A fitted model's guesses for real and hypothetical materials (not calculations).

compound & symmetry & functional & bulk modulus [GPa] \\
\hline
Zr$_{9}$Sc$_{3}$Si$_{4}$P$_{8}$Ir$_{12}$ & P-62m, no. 189 & ML-DFT-r2SCAN & 209 \\
Cs2Ni2(SeO4)3 & P213 & ML-r2SCAN+U & 53 \\
CsFe$_{13}$ & Fm-3c, no. 226 & ML-DFT-r2SCAN & 101 \\
Nb$_{3}$AsN & Cmcm, no. 63 & ML-DFT-PBEsol & 236 \\
InSi$_{6}$SbAs$_{2}$ & Pc, no. 7 & ML-r2SCAN+rVV10 & 70 \\
TaW$_{2}$C$_{3}$ & P-62m, no. 189 & ML-DFT-PBEsol & 366 \\
Sr$_{2}$CaZrPtS$_{6}$ & C2/c, no. 15 & ML-DFT-r2SCAN & 55 \\
ScZrCu$_{6}$ & Pmm2, no. 25 & ML-DFT-r2SCAN & 130 \\
BaMgSn$_{2}$Se$_{6}$ & C2/c, no. 15 & ML-DFT-r2SCAN & 30.8 \\
Zn$_{3}$OF$_{4}$ & R-3m, no. 166 & ML-DFT-r2SCAN & 124 \\
Cu$_{3}$NiTe$_{4}$ & I-42m, no. 121 & ML-DFT-r2SCAN & 64 \\
Ba$_{3}$Si$_{6}$O$_{9}$N$_{4}$ & P3, no. 143 & ML-DFT-r2SCAN & 95 \\
BaLa$_{2}$O$_{2}$ & P3m1, no. 156 & ML-DFT-r2SCAN & 31.4 \\
ScNi$_{4}$Zn & F-43m, no. 216 & ML-DFT-r2SCAN & 169 \\
AlTe & R3m, no. 160 & ML-r2SCAN+rVV10 & 25.4 \\
Ra$_{6}$HfNb$_{6}$O$_{18}$ & P4/mmm, no. 123 & ML-DFT-PBEsol & 177 \\
Mn4Ti & I4/m & ML-DFT-r2SCAN & 78 \\
K$_{12}$Ag$_{6}$Sn & Im-3, no. 204 & ML-DFT-r2SCAN & 10.4 \\
Tm$_{3}$MoRu$_{2}$I$_{12}$ & C2/m, no. 12 & ML-DFT-r2SCAN & 12.9 \\
CaY$_{8}$Ti$_{7}$Nb$_{14}$Pt$_{2}$ & F-43m, no. 216 & ML-DFT-PBEsol & 103 \\
ScTa3S6 & P63/mcm & ML-DFT-r2SCAN & 99 \\
Sr3Ni2Sn4 & P4122 & ML-DFT-r2SCAN & 53 \\
V9Cu6Hg3S4 & I-42m & ML-DFT-r2SCAN & 94 \\
KPtO$_{3}$ & Pm-3m, no. 221 & ML-DFT-r2SCAN & 158 \\